Learned estimates of DFT results for materials that may not exist

ML-r²SCAN run on IrNbV₆ in Amm2 finished: ħω_p = 5.08 eV
ML-r2SCAN with HSE06 band edges run on Ni2In on CdSe(0001) (remark: this method failed a lab check) finished: electron injection barrier = -0.14 eV
ML-r²SCAN run on (101)-oriented Ca₃Sb₉Pd₈Pt₄ surface in Cmm2 finished: E_surf = 0.79 J/m²
ML-r²SCAN run on largely disordered Ca3Sc on amorphous ZrO2 with 2 O/nm² between them (remark: a learned potential made the glass; this method failed a lab check) finished: effective work function = 3.47 eV
ML-r²SCAN run on (021)-oriented Ga₂In₆Ti₃N₁₂ surface in C2/m, from the bulk band edges finished: VBM depth below vacuum = 4.95 eV
ML-HSE run on TiThO₄ in I4₁/amd finished: static dielectric constant κ = 15.2
ML-r2SCAN+U run on Pb4Fe2O7 in P2/m finished: formation energy from the elements = -1.40 eV/atom
ML-r2SCAN+rVV10 with HSE06 band edges run on P-4m2 InGaSb2(001) [zincblende (100)] on Fd-3m Si(111) finished: valence band step from the substrate to the film = 0.47 eV
ML-r²SCAN run on Na₂CN₂ in C2/m (remark: without LO-TO splitting) finished: highest-frequency Γ mode without LO–TO splitting = 2059 cm^-1
ML-r2SCAN+rVV10 run on monolayer WSSe (S side down) on Mo(100) finished: work of separation without relaxation = 1.97 J/m²
ML-r²SCAN run on a-Ga₂₆La₈.₄Y₅.₆O₆₀ (remark: a learned potential made the glass) finished: estimated bandgap with tail states = 3.62 eV
ML-r2SCAN+rVV10 run on a-La₂₃.₉Te₁₃.₄O₆₂.₇ (remark: a learned potential made the glass) finished: energy of formation ΔE_f = -2.75 eV/atom
ML-r²SCAN run on (213̄0)-oriented MoS₃ surface in P6₃/m finished: E_surf = 0.08 J/m²
an ML model of the study of adsorption in HSE06 (starting from r2SCAN+rVV10's structures) run on (311̄)-oriented HfY₄N₄ surface in C2/m finished: HSE06-calculated oxygen adsorption energy ΔE_O = -3.07 eV
ML-r2SCAN+rVV10 with HSE06 band edges run on monoclinic SrSiO₃(101̄) deposited on orthorhombic La₂TiO₅(001), lattice match 2 finished: valence band step from the substrate to the film = -1.04 eV
ML-HSE06 + SOC run on In0.1875Al0.25Ga0.5625As/In0.1875Ga0.8125As0.625P0.375 on GaAs(001) (remark: this method failed a lab check) finished: valence band step from the second layer to the first layer = 0.07 eV
ML-r²SCAN run on SnK₂Te₃ in C2/m finished: average LTC at 300 K excluding isotope scattering, from r2SCAN Boltzmann transport calculations = 0.42 W m-1 K-1
ML-HSE run on Rb₃BP₂ in P2₁/c, Sr incorporated on the Rb sublattice (remark: further charges may be stable) finished: (0/1-) level relative to the valence band maximum = 2.37 eV
ML-r²SCAN run on Re₃Ti–HfO₂ interface (remark: a learned potential made the glass; this method failed a lab check) finished: effective work function = 3.85 eV
ML-HSE run on SnSr₂RaBaS₅ in P1̄ finished: ε_∞ = 5.05
ML-r²SCAN run on a-Si₂₈Sc₇O₆₁.₇N₃.₂ (remark: a learned potential made the glass) finished: estimated bandgap with tail states = 3.89 eV
ML-LDA run on Ta₃WB₄In₄ in P4mm finished: shear modulus G = 70 GPa
ML-r²SCAN run on Mn9Fe5Bi6 in P3m1 finished: formation energy from the elements = 0.11 eV/atom
ML-r²SCAN run on BeB₂O₄ in P2₁/c (remark: without LO-TO splitting) finished: highest-frequency Γ mode without LO–TO splitting = 1181 cm^-1